Surrogate-model predictions

SiC (F-43m), vacancy-mediated Lu diffusion on the C sublattice, 3C, charge state +1 by estimated r²SCAN -> migration barrier 5.13 eV